In₀.₁₈₇₅Al₀.₈₁₂₅As₀.₁₂₅P₀.₈₇₅/AlAs interface on a (001) ZnSe substrate by ML-HSE06+SOC (remark: this method failed a lab check) → conduction band offset (AlAs relative to In₀.₁₈₇₅Al₀.₈₁₂₅As₀.₁₂₅P₀.₈₇₅) 0.21 eV
Hg₀.₃₁₂₅Zn₀.₄₃₇₅Cd₀.₂₅S/InₓGa₁₋ₓP (x = 0.1875) interface on a (001) In₀.₃₁₂₅Al₀.₆₈₇₅P substrate by ML-HSE06+SOC (remark: this method failed a lab check) → conduction band offset (In₀.₁₈₇₅Ga₀.₈₁₂₅P relative to Hg₀.₃₁₂₅Zn₀.₄₃₇₅Cd₀.₂₅S) 0.87 eV
MgS₁₋ₓTeₓ (x = 0.625)/MgS₁₋ₓTeₓ (x = 0.5) interface on a (110) CdSe substrate by ML-HSE06+SOC (remark: this method failed a lab check) → conduction band offset (MgS₀.₅Te₀.₅ relative to MgS₀.₃₇₅Te₀.₆₂₅) -0.03 eV
AlAs/Si0.125Ge0.75Sn0.125 on GaAs(001) by ML-HSE06+SOC (remark: this method failed a lab check) → conduction band offset (Si₀.₁₂₅Ge₀.₇₅Sn₀.₁₂₅ relative to AlAs) -0.01 eV
AlAs0.4375P0.5625/AlP on In0.125Ga0.875As(001) by ML-HSE06+SOC (remark: this method failed a lab check) → conduction band offset (AlP relative to AlAs₀.₄₃₇₅P₀.₅₆₂₅) -0.16 eV
InP/In₀.₅Al₀.₅As₀.₄₃₇₅P₀.₅₆₂₅ interface on a (001) InAs₀.₂₅P₀.₇₅ substrate by ML-HSE06+SOC (remark: this method failed a lab check) → conduction band offset (In₀.₅Al₀.₅As₀.₄₃₇₅P₀.₅₆₂₅ relative to InP) 0.43 eV
CdS₁₋ₓSeₓ (x = 0.9375)/AlₓGa₁₋ₓSb (x = 0.6875) interface on a (001) GaSb substrate by ML-HSE06+SOC (remark: this method failed a lab check) → conduction band offset (Al₀.₆₈₇₅Ga₀.₃₁₂₅Sb relative to CdS₀.₀₆₂₅Se₀.₉₃₇₅) 1.25 eV
Si0.71875Ge0.28125/Si on Si0.25Ge0.75(001) by ML-HSE06+SOC (remark: this method failed a lab check) → conduction band offset (Si relative to Si₀.₇₁₈₇₅Ge₀.₂₈₁₂₅) -0.23 eV
GaAs₁₋ₓPₓ (x = 0.5625)/InₓGa₁₋ₓAs (x = 0.4375) interface on a (001) InP substrate by ML-HSE06+SOC (remark: this method failed a lab check) → conduction band offset (In₀.₄₃₇₅Ga₀.₅₆₂₅As relative to GaAs₀.₄₃₇₅P₀.₅₆₂₅) -0.44 eV
HgₓZn₁₋ₓTe (x = 0.4375)/ZnₓMg₁₋ₓTe (x = 0.5) interface on a (001) GaSb substrate by ML-HSE06+SOC (remark: this method failed a lab check) → conduction band offset (Zn₀.₅Mg₀.₅Te relative to Hg₀.₄₃₇₅Zn₀.₅₆₂₅Te) 0.96 eV
AlP/InAs interface on a (110) GaAs substrate by ML-HSE06+SOC (remark: this method failed a lab check) → conduction band offset (InAs relative to AlP) -0.42 eV
Ge₁₋ₓSnₓ (x = 0.09375)/Si₁₋ₓGeₓ (x = 0.625) interface on a (110) Ge substrate by ML-HSE06+SOC (remark: this method failed a lab check) → conduction band offset (Si₀.₃₇₅Ge₀.₆₂₅ relative to Ge₀.₉₀₆₂₅Sn₀.₀₉₃₇₅) 0.06 eV
AlAs/In0.9375Al0.0625P on InP(001) by ML-HSE06+SOC (remark: this method failed a lab check) → conduction band offset (In₀.₉₃₇₅Al₀.₀₆₂₅P relative to AlAs) -0.25 eV
HgₓCd₁₋ₓS (x = 0.1875)/InₓGa₁₋ₓP (x = 0.3125) interface on a (110) GaP substrate by ML-HSE06+SOC (remark: this method failed a lab check) → conduction band offset (In₀.₃₁₂₅Ga₀.₆₈₇₅P relative to Hg₀.₁₈₇₅Cd₀.₈₁₂₅S) 0.87 eV
GaP/GaAs interface on a (001) GaP substrate by ML-HSE06+SOC (remark: this method failed a lab check) → conduction band offset (GaAs relative to GaP) -0.07 eV
In₀.₃₁₂₅Al₀.₆₈₇₅As₀.₅₆₂₅Sb₀.₄₃₇₅/GaAs₁₋ₓSbₓ (x = 0.875) interface on a (001) AlSb substrate by ML-HSE06+SOC (remark: this method failed a lab check) → conduction band offset (GaAs₀.₁₂₅Sb₀.₈₇₅ relative to In₀.₃₁₂₅Al₀.₆₈₇₅As₀.₅₆₂₅Sb₀.₄₃₇₅) -0.31 eV
InₓGa₁₋ₓSb (x = 0.4375)/In₀.₁₈₇₅Al₀.₁₂₅Ga₀.₆₈₇₅Sb interface on a (001) In₀.₂₅Al₀.₇₅Sb substrate by ML-HSE06+SOC (remark: this method failed a lab check) → conduction band offset (In₀.₁₈₇₅Al₀.₁₂₅Ga₀.₆₈₇₅Sb relative to In₀.₄₃₇₅Ga₀.₅₆₂₅Sb) 0.13 eV
Si₁₋ₓGeₓ (x = 0.28125)/Ge₁₋ₓSnₓ (x = 0.03125) interface on a (001) GaAs substrate by ML-HSE06+SOC (remark: this method failed a lab check) → conduction band offset (Ge₀.₉₆₈₇₅Sn₀.₀₃₁₂₅ relative to Si₀.₇₁₈₇₅Ge₀.₂₈₁₂₅) 0.45 eV
In₀.₅₆₂₅Al₀.₄₃₇₅As₀.₈₇₅Sb₀.₁₂₅/AlSb interface on a (001) GaSb substrate by ML-HSE06+SOC (remark: this method failed a lab check) → conduction band offset (AlSb relative to In₀.₅₆₂₅Al₀.₄₃₇₅As₀.₈₇₅Sb₀.₁₂₅) 0.89 eV
AlₓGa₁₋ₓAs (x = 0.4375)/Al₀.₂₅Ga₀.₇₅As₀.₆₈₇₅P₀.₃₁₂₅ interface on a (001) GaAs substrate by ML-HSE06+SOC (remark: this method failed a lab check) → conduction band offset (Al₀.₂₅Ga₀.₇₅As₀.₆₈₇₅P₀.₃₁₂₅ relative to Al₀.₄₃₇₅Ga₀.₅₆₂₅As) -0.06 eV
CdS/AlₓGa₁₋ₓAs (x = 0.5) interface on a (001) In₀.₄₃₇₅Ga₀.₅₆₂₅As substrate by ML-HSE06+SOC (remark: this method failed a lab check) → conduction band offset (Al₀.₅Ga₀.₅As relative to CdS) 0.84 eV
Al₀.₈₁₂₅Ga₀.₁₈₇₅As₀.₈₁₂₅P₀.₁₈₇₅/GaAs interface on a (001) AlAs₀.₉₃₇₅P₀.₀₆₂₅ substrate by ML-HSE06+SOC (remark: this method failed a lab check) → conduction band offset (GaAs relative to Al₀.₈₁₂₅Ga₀.₁₈₇₅As₀.₈₁₂₅P₀.₁₈₇₅) -0.10 eV
HgₓZn₁₋ₓS (x = 0.5)/Al₀.₂₅Ga₀.₇₅As₀.₁₂₅P₀.₈₇₅ interface on a (001) GaAs substrate by ML-HSE06+SOC (remark: this method failed a lab check) → conduction band offset (Al₀.₂₅Ga₀.₇₅As₀.₁₂₅P₀.₈₇₅ relative to Hg₀.₅Zn₀.₅S) 0.83 eV
Zn0.5625Cd0.4375S0.3125Se0.6875/AlAs on GaAs(001) by ML-HSE06+SOC (remark: this method failed a lab check) → conduction band offset (AlAs relative to Zn₀.₅₆₂₅Cd₀.₄₃₇₅S₀.₃₁₂₅Se₀.₆₈₇₅) 0.55 eV
ZnS₁₋ₓSeₓ (x = 0.75)/Si₁₋ₓGeₓ (x = 0.28125) interface on a (110) Ge substrate by ML-HSE06+SOC (remark: this method failed a lab check) → conduction band offset (Si₀.₇₁₈₇₅Ge₀.₂₈₁₂₅ relative to ZnS₀.₂₅Se₀.₇₅) -0.20 eV
Si0.59375Ge0.40625/In0.875Ga0.125As0.5P0.5 on Zn0.25Mg0.75S(110) by ML-HSE06+SOC (remark: this method failed a lab check) → conduction band offset (In₀.₈₇₅Ga₀.₁₂₅As₀.₅P₀.₅ relative to Si₀.₅₉₃₇₅Ge₀.₄₀₆₂₅) -0.18 eV
AlAs₁₋ₓPₓ (x = 0.6875)/GaAs₀.₅₆₂₅P₀.₃₇₅Sb₀.₀₆₂₅ interface on a (001) GaAs substrate by ML-HSE06+SOC (remark: this method failed a lab check) → conduction band offset (GaAs₀.₅₆₂₅P₀.₃₇₅Sb₀.₀₆₂₅ relative to AlAs₀.₃₁₂₅P₀.₆₈₇₅) 0.40 eV
AlₓGa₁₋ₓAs (x = 0.625)/InP interface on a (001) GaAs substrate by ML-HSE06+SOC (remark: this method failed a lab check) → conduction band offset (InP relative to Al₀.₆₂₅Ga₀.₃₇₅As) -0.50 eV
InAs/Al₀.₉₃₇₅Ga₀.₀₆₂₅As₀.₁₂₅Sb₀.₈₇₅ interface on a (001) GaSb substrate by ML-HSE06+SOC (remark: this method failed a lab check) → conduction band offset (Al₀.₉₃₇₅Ga₀.₀₆₂₅As₀.₁₂₅Sb₀.₈₇₅ relative to InAs) 1.36 eV
InₓAl₁₋ₓP (x = 0.625)/GaAs₁₋ₓPₓ (x = 0.125) interface on a (001) AlAs₀.₈₇₅Sb₀.₁₂₅ substrate by ML-HSE06+SOC (remark: this method failed a lab check) → conduction band offset (GaAs₀.₈₇₅P₀.₁₂₅ relative to In₀.₆₂₅Al₀.₃₇₅P) -0.35 eV
GaAs₁₋ₓSbₓ (x = 0.6875)/CdS₁₋ₓTeₓ (x = 0.25) interface on a (001) In₀.₈₇₅Al₀.₁₂₅As substrate by ML-HSE06+SOC (remark: this method failed a lab check) → conduction band offset (CdS₀.₇₅Te₀.₂₅ relative to GaAs₀.₃₁₂₅Sb₀.₆₈₇₅) -0.28 eV
Cd₀.₁₂₅Mg₀.₈₇₅S₀.₉₃₇₅Se₀.₀₆₂₅/ZnₓCd₁₋ₓSe (x = 0.9375) interface on a (001) InP substrate by ML-HSE06+SOC (remark: this method failed a lab check) → conduction band offset (Zn₀.₉₃₇₅Cd₀.₀₆₂₅Se relative to Cd₀.₁₂₅Mg₀.₈₇₅S₀.₉₃₇₅Se₀.₀₆₂₅) -0.53 eV